Rough figures, taken from calculations and perturbed at random

monoclinic HfO2, pair made of a fluorine-on-oxygen substitution and a silicon-on-hafnium substitution by approximate HSE06 (remark: some electrons of Si_Hf(-2) may be the host's own) -> association energy for F_O^+ + Si_Hf^2- -> (F_O–Si_Hf)^- (positive = bound) 0.48 eV